Rough figures, taken from calculations and perturbed at random.

For the ΔE (substituting for Al in Al0.25Ga0.75As atomic layer 2, relative to the main interface site) of Be substituting for Al or Ga at the Al0.25Ga0.75As/GaAs(001) interface (1.56×10¹⁴ per cm²), approximate r2SCAN meta-GGA yields about -0.01 eV.
In this work, the energy difference ΔE (Al site in the bulk-like region of AlAs minus main interfacial site) for Mg in place of Al or Ga at the interface of AlAs on GaAs(001) (1.56×10¹⁴ per cm²) at the approximate HSE06 hybrid DFT level is about 0.05 eV.
Result for Fe substituting for Al or Ga at the Al0.5Ga0.5As/GaAs(001) interface (1.56×10¹⁴ per cm²), approximate HSE06 hybrid DFT level, energy difference ΔE (Ga site in the bulk-like region of Al0.5Ga0.5As minus main interfacial site): about -0.02 eV.
Approximate HSE06 hybrid DFT puts the energy with respect to the main interfacial site when replacing Ge in the first atomic layer of germanium for S in place of Ge at the interface of GaAs on Ge(110) (1.46×10¹⁴ per cm²) (remark: another sort of site lies lower) at 0.06 eV.
For Si substituting for Al, Ga or In at the In0.5Al0.5As/In0.5Ga0.5As(001) interface (1.44×10¹⁴ per cm²), the approximate r2SCAN meta-GGA energy difference ΔE (Ga site in the bulk-like region of In0.5Ga0.5As minus main interfacial site) is 0.13 eV.
The approximate HSE06 hybrid DFT relative energy E_rel at the arsenic site in the 4th atomic plane of GaAs (main interface site as reference) for Bi incorporated on the As sublattice at the In0.25Ga0.75As-on-GaAs(001) interface (1.56×10¹⁴ per cm²) is -0.03 eV.
Approximate r2SCAN meta-GGA | Bi substituting for Ge or Si at the Ge/Si(110) heterointerface (1.59×10¹⁴ per cm²) | relative energy (Si site in the 3rd Si atomic layer vs. main interface site) | 0.07 eV
When Al0.25Ga0.75As on GaAs(001) with F incorporated interstitially at the interface (1.56×10¹⁴ per cm²) is treated with approximate HSE06 hybrid DFT, the energy change on moving from the main interface site to an interstitial site in the interior of GaAs is about 0.6 eV.
Property: energy of an interstitial at the interface relative to the main interface site; system: Cu as an interstitial at the interface of In0.5Ga0.5P on GaAs(001) (1.56×10¹⁴ per cm²); approximate r2SCAN meta-GGA value: about 0.0 eV.
Result for Te incorporated on the P sublattice at the In0.5Al0.5P-on-In0.5Ga0.5P(001) interface (1.55×10¹⁴ per cm²), approximate r2SCAN meta-GGA level, E_rel (replacing P, In0.5Ga0.5P atomic layer 3, ref. main interface site): 0.00 eV.
The predicted energy difference ΔE (Si site in the bulk-like region of Si0.5Ge0.5 minus main interfacial site) for Sn incorporated on Ge or Si sites at the boundary between the Si0.5Ge0.5 layer and the underlying Si(110) (1.19×10¹⁴ per cm²) (remark: the alloy is an ordered stand-in), using approximate HSE06 hybrid DFT, is about 0.01 eV.
